Properties predicted by machine learning for possibly hypothetical materials (not first-principles results)

We ran ML-r2SCAN+rVV10 on Pbam Ti9Se2(010) on P213 RuSi(110) (remark: this method failed a lab check) and found that its separation work is 3.10 J/m^2.

We ran ML-r2SCAN+rVV10 on Im-3m Ta(110) on I-42d AgGaS2(110) (remark: this method failed a lab check) and found that its separation work is 2.83 J/m^2.

We ran ML-r2SCAN+rVV10 on a film of TaN (11-20) [P-62m] on CsAgO (110) [I4/m] (remark: this method failed a lab check) and found that its separation work is 0.57 J/m^2.

We ran ML-r2SCAN+rVV10 on P63mc BeO(10-10) on I41/amd TaBO4(100), fit 2 (remark: this method failed a lab check) and found that its separation work is 0.91 J/m^2.

We ran ML-r2SCAN+rVV10 on Pnma NiGe(001) on F-43m CdSe(110) (remark: this method failed a lab check) and found that its separation work is 0.95 J/m^2.

We ran ML-r2SCAN+rVV10 on P-3m1 HfS2(0001) on Pnma ZrPtGe(001) (remark: this method failed a lab check) and found that its separation work is 1.01 J/m^2.

We ran ML-r2SCAN+rVV10 on a film of MgTe (10-10) [P6_3mc] on ErMg (100) [Pm-3m] (remark: this method failed a lab check) and found that its separation work is 1.42 J/m^2.

We ran ML-r2SCAN+rVV10 on a film of MgB2 (10-11) [P6/mmm] on PdCoO2 (01-12) [R-3m], lattice match 3 (remark: this method failed a lab check) and found that its separation work is 2.64 J/m^2.

We ran ML-r2SCAN+rVV10 on a film of Cu15Si4 (110) [I-43d] on MoP (10-10) [P-6m2] (remark: this method failed a lab check) and found that its separation work is 2.70 J/m^2.

When a film of Cu (111) [Fm-3m] on AgAuF4 (112) [I4/mcm] is calculated with ML-r2SCAN+rVV10 (remark: this method failed a lab check), the separation work is 1.79 J/m^2.

When Fm-3m TiN(100) on Fm-3m AgCl(100), fit 2 is calculated with ML-r2SCAN+rVV10 (remark: this method failed a lab check), the separation work is 0.94 J/m^2.

We ran ML-r2SCAN+rVV10 on a film of XeF3 (010) [P2_1/c] on TaN (11-20) [P-6m2], lattice match 2 (remark: this method failed a lab check) and found that its separation work is 5.17 J/m^2.

When Pm-3m FeCo(110) on Pa-3 MgSe2(100) is calculated with ML-r2SCAN+rVV10 (remark: this method failed a lab check), the separation work is 1.99 J/m^2.

We ran ML-r2SCAN+rVV10 on a film of Hf3AlN (001) [Cmcm] on ZrN (100) [Fm-3m] (remark: this method failed a lab check) and found that its separation work is 2.56 J/m^2.

When a film of YCuS2 (100) [Pnma] on Sb2S3 (100) [Pnma] is calculated with ML-r2SCAN+rVV10 (remark: this method failed a lab check), the separation work is 0.38 J/m^2.

We ran ML-r2SCAN+rVV10 on P63/mmc Ti3Al(10-10) on P4/mmm MnPt(001) (remark: this method failed a lab check) and found that its separation work is 4.83 J/m^2.

We ran ML-r2SCAN+rVV10 on I41/amd NbBO4(100) on F-43m AlP(110) (remark: this method failed a lab check) and found that its separation work is 1.46 J/m^2.

When I4/mmm Ba2ZnN2(110) on P42/mnm TiO2(100) is calculated with ML-r2SCAN+rVV10 (remark: this method failed a lab check), the separation work is 0.77 J/m^2.

When P21/m Pt6Si5(001) on Fm-3m HfC(100) is calculated with ML-r2SCAN+rVV10 (remark: this method failed a lab check), the separation work is 2.82 J/m^2.

We ran ML-r2SCAN+rVV10 on a film of TiSb2 (110) [I4/mcm] on Cu (111) [Fm-3m], lattice match 2 (remark: this method failed a lab check) and found that its separation work is 2.38 J/m^2.

When a film of CuS (0001) [P6_3/mmc] on SrTa4O11 (10-12) [P6_322] is calculated with ML-r2SCAN+rVV10 (remark: this method failed a lab check), the separation work is 0.89 J/m^2.

When C2/c Nb2O5(001) on P63mc BeO(10-10) is calculated with ML-r2SCAN+rVV10 (remark: this method failed a lab check), the separation work is 0.97 J/m^2.

We ran ML-r2SCAN+rVV10 on Pm-3m FeRh(100) on I4/mmm Pt2Si(112) (remark: this method failed a lab check) and found that its separation work is 3.77 J/m^2.

When a film of RuIn3 (001) [P4_2/mnm] on AlN (10-10) [P6_3mc] is calculated with ML-r2SCAN+rVV10 (remark: this method failed a lab check), the separation work is 1.63 J/m^2.

When a film of Sb (0001) [R-3m] on Co2AlSi2 (01-11) [P-3m1], lattice match 2 is calculated with ML-r2SCAN+rVV10 (remark: this method failed a lab check), the separation work is 1.16 J/m^2.

When a film of TaB2 (10-11) [P6/mmm] on Po (110) [Pm-3m] is calculated with ML-r2SCAN+rVV10 (remark: this method failed a lab check), the separation work is 1.20 J/m^2.

We ran ML-r2SCAN+rVV10 on a film of CuAl2 (101) [I4/mcm] on Sb2Te3 (0001) [R-3m] (remark: this method failed a lab check) and found that its separation work is 0.61 J/m^2.

We ran ML-r2SCAN+rVV10 on P6/mmm TiB2(10-11) on Immm Nb3B4(001) (remark: this method failed a lab check) and found that its separation work is 4.68 J/m^2.

We ran ML-r2SCAN+rVV10 on a film of RbH (100) [Fm-3m] on Ag (110) [Fm-3m] (remark: this method failed a lab check) and found that its separation work is 0.91 J/m^2.

When a film of Sm (0001) [P6_3/mmc] on BaTiO3 (010) [Amm2], lattice match 2 is calculated with ML-r2SCAN+rVV10 (remark: this method failed a lab check), the separation work is 2.20 J/m^2.

When a film of ScPtSb (100) [F-43m] on SiO2 (01-11) [P3_221] is calculated with ML-r2SCAN+rVV10 (remark: this method failed a lab check), the separation work is 1.46 J/m^2.

We ran ML-r2SCAN+rVV10 on a film of YSi2 (10-10) [P6/mmm] on PdCoO2 (01-12) [R-3m] (remark: this method failed a lab check) and found that its separation work is 2.38 J/m^2.